TaB(010) on top of BaCl₂(001) by ML-r2SCAN+rVV10 (remark: this method failed a lab check) → ideal work of separation 0.85 J/m2
SrSb₂O₆(10-12) on top of InP(100) by ML-r2SCAN+rVV10 (remark: this method failed a lab check) → ideal work of separation 1.31 J/m2
Pt₅Se₄(001) on top of ZnO(10-10) by ML-r2SCAN+rVV10 (remark: this method failed a lab check) → ideal work of separation 0.90 J/m2
Fm-3m Ca(111) on Fm-3m TiC(100) by ML-r2SCAN+rVV10 (remark: this method failed a lab check) → ideal work of separation 1.79 J/m2
BaTe(100) on top of SrF₂(110) by ML-r2SCAN+rVV10 (remark: this method failed a lab check) → ideal work of separation 0.49 J/m2
MgSb₂O₆(100) on top of FeRh(110) by ML-r2SCAN+rVV10 (remark: this method failed a lab check) → ideal work of separation 2.65 J/m2
SrSn(010) on top of BaSiN₂(010) by ML-r2SCAN+rVV10 (remark: this method failed a lab check) → ideal work of separation 0.56 J/m2
Fdd2 Au2O3(100) on P63/mmc BN(0001) by ML-r2SCAN+rVV10 (remark: this method failed a lab check) → ideal work of separation 0.46 J/m2
Cu₃Sn(001) on top of NdPt₂(110) by ML-r2SCAN+rVV10 (remark: this method failed a lab check) → ideal work of separation 2.70 J/m2
SrSn(001) on top of Li₃P(10-10) by ML-r2SCAN+rVV10 (remark: this method failed a lab check) → ideal work of separation 0.69 J/m2
CoGa(110) on top of CaCd₂As₂(0001) by ML-r2SCAN+rVV10 (remark: this method failed a lab check) → ideal work of separation 1.33 J/m2
BaWO₄(001) on top of CoCr₂O₄(100) by ML-r2SCAN+rVV10 (remark: this method failed a lab check) → ideal work of separation 1.82 J/m2
RhF₃(01-12) on top of rhombohedral Al₂O₃(0001), lattice match 2 by ML-r2SCAN+rVV10 (remark: this method failed a lab check) → ideal work of separation 1.51 J/m2
TiSi₂(021) [Cmcm] on top of Mo₃B₂(100) by ML-r2SCAN+rVV10 (remark: this method failed a lab check) → ideal work of separation 4.33 J/m2
BaSb₂O₆(11-20) on top of BaSrTi₂O₆(100) [perovskite (110)] by ML-r2SCAN+rVV10 (remark: this method failed a lab check) → ideal work of separation 1.73 J/m2
TaSi₂(10-10) on top of SrS(100) by ML-r2SCAN+rVV10 (remark: this method failed a lab check) → ideal work of separation 1.16 J/m2
Cu₁₅Si₄(100) on top of NiSb₂(010) by ML-r2SCAN+rVV10 (remark: this method failed a lab check) → ideal work of separation 1.82 J/m2
TiSb₂(101) on top of hexagonal MoS₂(0001) by ML-r2SCAN+rVV10 (remark: this method failed a lab check) → ideal work of separation 0.43 J/m2
Tc(10-10) on top of InSe(0001) [P6₃/mmc] by ML-r2SCAN+rVV10 (remark: this method failed a lab check) → ideal work of separation 1.51 J/m2
YNbO₄(22-1) on top of CsS(010) by ML-r2SCAN+rVV10 (remark: this method failed a lab check) → ideal work of separation 0.77 J/m2
Pm-3m NbO(100) on Fm-3m Yb(110) by ML-r2SCAN+rVV10 (remark: this method failed a lab check) → ideal work of separation 2.37 J/m2
As(0001) on top of AlF₃(11-20), lattice match 2 by ML-r2SCAN+rVV10 (remark: this method failed a lab check) → ideal work of separation 0.18 J/m2
Ru(10-10) on top of Au₂O₃(010) by ML-r2SCAN+rVV10 (remark: this method failed a lab check) → ideal work of separation 4.25 J/m2
BaSe₃(100) on top of ZnPdF₆(01-12) by ML-r2SCAN+rVV10 (remark: this method failed a lab check) → ideal work of separation 0.92 J/m2
Fm-3m MgSe(100) on Pnma CaTiO3(010) by ML-r2SCAN+rVV10 (remark: this method failed a lab check) → ideal work of separation 1.19 J/m2
hexagonal Co(10-11) on top of YN(100) by ML-r2SCAN+rVV10 (remark: this method failed a lab check) → ideal work of separation 2.06 J/m2
I-42d MgGeP2(100) on P4mm BaTiO3(210) by ML-r2SCAN+rVV10 (remark: this method failed a lab check) → ideal work of separation 1.43 J/m2
Fm-3m BaS(100) on Pnma Ni2Si(100) by ML-r2SCAN+rVV10 (remark: this method failed a lab check) → ideal work of separation 1.49 J/m2
MgCN₂(01-12) on top of SrCaGe(100) by ML-r2SCAN+rVV10 (remark: this method failed a lab check) → ideal work of separation 0.52 J/m2
Yb(111) on top of KF(100) by ML-r2SCAN+rVV10 (remark: this method failed a lab check) → ideal work of separation 0.47 J/m2
LaCuOSe(100) on top of cubic HfO₂(110) by ML-r2SCAN+rVV10 (remark: this method failed a lab check) → ideal work of separation 1.39 J/m2
P42/ncm AuI(001) on I41/amd YPO4(110) by ML-r2SCAN+rVV10 (remark: this method failed a lab check) → ideal work of separation 0.23 J/m2